Machine-learning estimates, not calculations

{"formula": "TiPtGe (100) (F-43m) on top of BaHCl (101) (P4/nmm)", "xc": "surrogate r²SCAN+rVV10", "work of separation [J/m²]": 1.35}
{"formula": "CaO (100) (Fm-3m) on top of CdSnAs2 (110) (I-42d)", "xc": "surrogate r²SCAN+rVV10", "work of separation [J/m²]": 0.44}
{"formula": "TaSi2 (10-10) (P6422) on top of MgPd (100) (Pm-3m)", "xc": "surrogate r²SCAN+rVV10", "work of separation [J/m²]": 3.54}
{"formula": "CdSnP2 (101) (I-42d) on top of AlInAs2 (100) (P-4m2) [zincblende (110)]", "xc": "surrogate r²SCAN+rVV10", "work of separation [J/m²]": 0.97}
{"formula": "Hf3Al3C5 (0001) (P63/mmc) on top of NbIr3 (100) (Pm-3m)", "xc": "surrogate r²SCAN+rVV10", "work of separation [J/m²]": 4.93}
{"formula": "Fm-3m Pd(110) on I4/mmm Cs2HgO2(101)", "xc": "surrogate r²SCAN+rVV10", "remark": "this method failed a lab check: work of separation", "work of separation [J/m²]": 0.89}
{"formula": "NbB2 (10-11) (P6/mmm) on top of ScB2 (10-11) (P6/mmm)", "xc": "surrogate r²SCAN+rVV10", "work of separation [J/m²]": 5.62}
{"formula": "Sr (0001) (P63/mmc) on top of Ta (111) (Im-3m)", "xc": "surrogate r²SCAN+rVV10", "work of separation [J/m²]": 2.05}